Estimates, from a fitted model

For each compound: ML-estimated volume per atom [Å³ per atom]; ML-estimated indentation hardness [GPa]
BiFe4Sc3O12: 11.27, 9
V0.6Ta0.4ZnW2O7: 11.22, 11
La3Ge2Cl3O7: 16.55, 3.8
Ta4H7SN5: 9.62, 7.2
SrH2O2: 11.96, 2.5
Bi4Y2NdCl3O9: 16.92, 3.1
Ru2Rb4Br10O: 31.7, 1.0
Sb6CuH6RuW2S10: 20.0, 1.9
MgLiH5N2F4: 8.34, 1.6
KTmO2: 15.56, 4.0
K6H5AsN2S2 (P-1): 21.4, 1.1
CsWB5O11F: 13.20, 6.0
LuCdHSeO4: 13.26, 3.9
Ag4Cu2Ca2O6F11: 13.97, 3.0
SbAsH2F10: 13.66, 1.4
WZrO4: 11.17, 14